| compound | space group | system | method | result |
|---|---|---|---|---|
| AgPdLu$_{2}$ | P4/mmm | (110) facet | an ML model of the study of adsorption in HSE06+D4 (starting from r²SCAN's structures) | ΔE_F* (HSE06+D4) -2.88 eV |
| ScMn4Ga4Al4 | I4/mmm | (411) surface | ML-RPBE | CO adsorption energy (RPBE) -1.43 eV |
| Ti2NTe2 | I4/mmm | (211) surface | an ML model of the study of adsorption in HSE06+D4 (starting from r²SCAN's structures) | energy of adsorption of OH from the D4-corrected HSE06 hybrid functional -0.62 eV |
| Au$_{11}$PdBa | C2/m | (001) facet | ML-RPBE | O adsorption energy (RPBE) 1.65 eV |
| HgAg$_{2}$SeCl$_{2}$ | Cmc2$_{1}$ | (110) facet | ML-r²SCAN | DFT-r2SCAN adsorption energy of atomic oxygen 2.57 eV |
| In$_{5}$Fe$_{4}$B | P1 | (001) facet | ML-r²SCAN | DFT-r2SCAN adsorption energy of atomic oxygen 0.16 eV |
| TiSn3 | P42/mnm | (101) surface | ML-RPBE | H adsorption energy (RPBE) -0.08 eV |
| Si$_{6}$Ir | R-3m | (0001) facet | ML-r²SCAN | ΔE$_{ads}$(OH) at the r²SCAN level -1.32 eV |
| NbAl$_{2}$Mo$_{3}$ | P4$_{1}$32 | (221) facet | ML-r²SCAN | DFT-r2SCAN adsorption energy of atomic carbon 1.02 eV |
| MnTcSe5 | P21/m | (100) surface | ML-RPBE | H adsorption energy (RPBE) 0.42 eV |
| YLa$_{2}$As$_{3}$ | I4/mmm | (301) facet | an ML model of the study of adsorption in HSE06 (starting from r²SCAN+rVV10's structures) | DFT-HSE06 adsorption energy of atomic oxygen 0.01 eV |
| PtSi$_{3}$ | I4/mmm | (110) facet | ML-r²SCAN | DFT-r2SCAN adsorption energy of atomic hydrogen -0.52 eV |
| Rb3Zr3Ti2N7 | Pm | (100) surface | an ML model of the study of adsorption in HSE06 (starting from r²SCAN's structures) | energy of adsorption of H$_{2}$O from the Heyd–Scuseria–Ernzerhof (HSE06) functional -0.78 eV |
| Hg$_{9}$P$_{3}$S$_{2}$O$_{4}$ | P4/nmm | (113) facet | ML-RPBE | CO adsorption energy (RPBE) -0.25 eV |
| LiSn2P2 | R-3m | (01-12) surface | ML-r²SCAN | ΔE$_{ads}$(HCOO) at the r²SCAN level -1.68 eV |
| ThVN2 | Pnma | (103) surface | ML-RPBE | C adsorption energy (RPBE) 1.89 eV |